Properties predicted by machine learning for possibly hypothetical materials

ML-DFT-r2SCAN run on Sr₄N₂₅O₄₀ in P2/m finished: shear modulus = 11.8 GPa
ML-DFT-r2SCAN run on CdInFeAgSe4 in P-1 finished: shear modulus = 14.2 GPa
ML-DFT-r2SCAN run on Co₃GaAs₂ in R3̄m finished: shear modulus = 77 GPa
ML-DFT-r2SCAN run on Zr2NbTi in P42/mmc finished: shear modulus = 27.1 GPa
ML-r2SCAN+rVV10 run on TlSrSn₂O₆ in Fm3̄m finished: shear modulus = 91 GPa
ML-r2SCAN+rVV10 run on ScZn₂AuTe₄ in R3m finished: shear modulus = 17.3 GPa
ML-r2SCAN+rVV10 run on MgGa₂Te₄ in Amm2 finished: shear modulus = 15.4 GPa
ML-DFT-r2SCAN run on Nd₃SmAl₁₂Fe₃Cu₆ in P6₃/mmc finished: shear modulus = 67 GPa